Predictions of a model fitted to DFT for known or invented materials:

| Crystal | Space group | Method | Formation energy from the elements [eV/atom] |
|---|---|---|---|
| ordered Ba₁.₅Sr₀.₅Bi₂O₅ | P2₁/m | ML-r²SCAN | -2.08 |
| Ca1 Ni2 Si4 Zr1 | Amm2 | ML-r²SCAN | -0.68 |